Machine-learning estimates, not calculations

Crystal	Method	Interface separation energy [J/m2]
Fm-3m Pt(100) on Pm-3n Mo3Si(100)	estimated r²SCAN+rVV10	5.35
R-3c ScBO3(10-14) on P41212 TeO2(100)	estimated r²SCAN+rVV10	0.73
cubic Ba2MgWO6(100)/triclinic Nb2Se9(001)	estimated r²SCAN+rVV10	0.56
C49 ZrSi2(001)/orthorhombic NbB(111)	estimated r²SCAN+rVV10	3.81